Estimated by a model fitted to DFT

Hf3Ge2(111) [P4/mbm] on ZnCl2(110) [Pna21] by ML-r2SCAN+rVV10 (remark: this method failed a lab check: work of separation) → work of separation W_sep 1.6 J/m^2
Bi2O2Se(112) [I4/mmm] on BiOCl(001) [P4/nmm] by ML-r2SCAN+rVV10 → work of separation W_sep 0.3 J/m^2
HfIr3(110) [Pm-3m] on Ir3Si(110) [I4/mcm] by ML-r2SCAN+rVV10 → work of separation W_sep 5.3 J/m^2
Im-3m W(100) on Fd-3m Ge(100) by ML-r2SCAN+rVV10 (remark: this method failed a lab check: work of separation) → work of separation W_sep 3.6 J/m^2
NbN(100) [Fm-3m] on Ti3SiC2(10-12) [P63/mmc] by ML-r2SCAN+rVV10 → work of separation W_sep 3.2 J/m^2
SrSn(010) [Cmcm] on ZrSe2(0001) [P-3m1] by ML-r2SCAN+rVV10 (remark: this method failed a lab check: work of separation) → work of separation W_sep 1.1 J/m^2
Ag(111) [Fm-3m] on CsS(011) [Immm] by ML-r2SCAN+rVV10 (remark: this method failed a lab check: work of separation) → work of separation W_sep 0.4 J/m^2
IrSi(011) [Pnma] on CrB4(001) [Pnnm] by ML-r2SCAN+rVV10 → work of separation W_sep 3.3 J/m^2